Learned estimates of DFT results for known or invented materials (not calculations):

Hf6CoNi12P8 (space group P21/m) was studied in ML-r2SCAN, where its highest spin moment in any atom-centred sphere equals 1.4 μ_B.